Crystal  Symmetry  Method  Bulk modulus [GPa]
Y2ZrIr2  Immm  ML-r2SCAN  120
HfThZr4Sc2B  P-3  ML-r2SCAN  81
AuAgMgS2  I-4m2  ML-r2SCAN  50.3
RbTlO2  R-3m  ML-r2SCAN+rVV10  88